Surrogate-model predictions

{"compound": "TaN (10-10) [P-6m2] on top of monoclinic MoO2 (010)", "method": "ML-estimated r²SCAN+rVV10", "ideal work of separation (W_sep) [J/m^2]": 1.24}
{"compound": "Pca21 HfO2(210) on C2/c Ta2O5(100)", "method": "ML-estimated r²SCAN+rVV10", "ideal work of separation (W_sep) [J/m^2]": 2.09}
{"compound": "cubic CoAl (100) on top of hexagonal Nb3S4 (10-10)", "method": "ML-estimated r²SCAN+rVV10", "ideal work of separation (W_sep) [J/m^2]": 2.87}
{"compound": "L12 Ni3Si (100) on top of hexagonal Pt2Ge (10-11)", "method": "ML-estimated r²SCAN+rVV10", "ideal work of separation (W_sep) [J/m^2]": 3.96}